Rough figures, taken from calculations and perturbed at random.

The short answer is that the approximate r²SCAN+rVV10 with HSE06 band edges CBO (top layer − the bottom layer) for a ZrSeS/Bi2Te3 van der Waals heterostructure is 0.8 eV.
For a Mg(OH)2/SnS2 van der Waals heterostructure (remark: unreliable, as it has next to no gap), approximate r²SCAN+rVV10 with HSE06 band edges gives the CBO (top layer − the bottom layer) as 3.9 eV.
According to approximate r²SCAN+rVV10 with HSE06 band edges, the CBO (top layer − the bottom layer) for a PtS2/HfS2 van der Waals heterostructure equals about 0.70 eV.
The value we adopt for the approximate r²SCAN+rVV10 with HSE06 band edges CBO (top layer − the bottom layer) of a SiH/PdSe2 van der Waals heterostructure is about 0.6 eV.
Estimated CBO (top layer − the bottom layer) for a BiOBr/MoTe2 van der Waals heterostructure (approximate r²SCAN+rVV10 with HSE06 band edges): -1.2 eV.
